Estimates for ideal, clean interfaces

At the estimated r2SCAN+rVV10 level, Pna21 CdP2(100) on Pm-3m CsAu(100) shows a work of interfacial separation of 0.7 J/m².
At the estimated r2SCAN+rVV10 level, the calcium zirconate (100)/magnesium aluminate (110) interface shows a work of interfacial separation of 2.8 J/m².
At the estimated r2SCAN+rVV10 level, the PtSb (10-10)/bismuth dioxide (100) interface (remark: this method failed a lab check: work of separation) shows a work of interfacial separation of 0.9 J/m².
According to estimated r2SCAN+rVV10, the AgScO<sub>2</sub> (11-20)/gallium(III) sulfide (010) interface has a work of interfacial separation of 1 J/m².
According to estimated r2SCAN+rVV10, P6/mmm MgB2(10-11) on P63/mmc NiSb(10-10) has a work of interfacial separation of 1.3 J/m².
According to estimated r2SCAN+rVV10, Re(0001) on HfO2(001) (baddeleyite structure) (remark: this method failed a lab check: a work of adhesion's change between two substrates) has a work of separation (WoS) of 1.6 J/m².
At the estimated r2SCAN+rVV10 level, the hafnium (0001)/copper cadmium tin sulfide (001) interface (remark: this method failed a lab check: work of separation) shows a work of interfacial separation of 3.1 J/m².
At the estimated r2SCAN+rVV10 level, the interface between magnesium (0001) and strontium hafnate (001) (remark: this method failed a lab check: a work of adhesion's change between two substrates) shows a work of separation (WoS) of 0.9 J/m².
According to estimated r2SCAN+rVV10, the ThNi<sub>2</sub> (10-11)/strontium oxide (100) interface (remark: this method failed a lab check: work of separation) has a work of interfacial separation of 1 J/m².
At the estimated r2SCAN+rVV10 level, the cadmium (0001)/potassium hexachlorostannate (111) interface (remark: this method failed a lab check: work of separation) shows a work of interfacial separation of 0.3 J/m².
At the estimated r2SCAN+rVV10 level, P63/mmc Tc(0001) on P-62m Pd2Ge(10-10) shows a work of interfacial separation of 3.6 J/m².
At the estimated r2SCAN+rVV10 level, the Cu<sub>6</sub>Sn<sub>5</sub> (001)/magnesium germanium nitride (010) interface (remark: this method failed a lab check: work of separation) shows a work of interfacial separation of 1.4 J/m².
According to estimated r2SCAN+rVV10, Cmcm HfTe5(010) on P213 PtAl(111) has a work of interfacial separation of 1.1 J/m².
According to estimated r2SCAN+rVV10, F-43m NiMnSb(111) on P63/mmc Ho(0001) has a work of interfacial separation of 2.9 J/m².
According to estimated r2SCAN+rVV10, the titanium (10-10)/Hf<sub>2</sub>Te (001) interface has a work of interfacial separation of 2.5 J/m².
According to estimated r2SCAN+rVV10, the diiridium phosphide (111)/silver (110) interface has a work of interfacial separation of 2.3 J/m².
At the estimated r2SCAN+rVV10 level, the Hf<sub>3</sub>AlN (001)/Sb<sub>2</sub>Te (0001) interface shows a work of interfacial separation of 1.9 J/m².
At the estimated r2SCAN+rVV10 level, the ruthenium diantimonide (110)/ZrCoBi (110) interface shows a work of interfacial separation of 1.9 J/m².
At the estimated r2SCAN+rVV10 level, the trimolybdenum silicide (110)/RuIn<sub>3</sub> (101) interface (remark: this method failed a lab check: work of separation) shows a work of interfacial separation of 3.8 J/m².
At the estimated r2SCAN+rVV10 level, the palladium (111)/tantalum disilicide (10-11) interface shows a work of interfacial separation of 4.3 J/m².
According to estimated r2SCAN+rVV10, the thallium (10-11)/calcium oxide (100) interface (remark: this method failed a lab check: work of separation) has a work of interfacial separation of 0.5 J/m².
According to estimated r2SCAN+rVV10, the cobalt monogermanide (110)/ditungsten carbide (101) interface has a work of interfacial separation of 4.1 J/m².
According to estimated r2SCAN+rVV10, I-4 ZnAl2Te4(100) on Fm-3m SrS(100) has a work of interfacial separation of 0.3 J/m².
According to estimated r2SCAN+rVV10, the interface between zirconium (0001) and Al-terminated Ti<sub>2</sub>AlN (0001) (remark: this method has passed no lab check, and failed one on pairs that react) has a work of separation (WoS) of 3.4 J/m².